Surrogate-model predictions

{"compound": "monoclinic ZrO2", "system": "Sn_Zr substitution beside lithium at a zirconium site", "method": "ML-HSE06", "equilibrium binding energy at mid-gap [eV]": 0.19}